Formula; Space group; Functional; Perceptual lightness L*
Au1 Ba2 Pt3 Si4; P-4m2; ML-r2SCAN; 79.5